Rough figures, taken from calculations and perturbed at random

approximate HSE06 run on wurtzite AlN, Be on Al's site next to Zn on Al's site finished: binding energy (positive if they attract) (Fermi level at the valence band's top) = -0.27 eV
approximate HSE06 run on argutite (GeO2), nearest-neighbor pair of a H_i interstitial and a vacant Ge site (remark: the host may rearrange around v_Ge–H_i(0); v_Ge–H_i can rearrange into a lower defect; the host may rearrange around v_Ge(-1); v_Ge can rearrange into a lower defect) finished: binding energy of the pair in charge state 0 = 2.17 eV
approximate HSE06 run on Ga2O3, Mn interstitial [+3], β-phase, unpaired electrons: 4 finished: migration barrier (along [0 1 0]) = 0.55 eV
approximate HSE06 run on 3C-SiC (F-43m), silicon vacancy beside a V_Si vacancy (remark: v_Si–v_Si(0) can rearrange into a lower defect; v_Si can rearrange into a lower defect) finished: binding energy of the 0 complex = -0.1 eV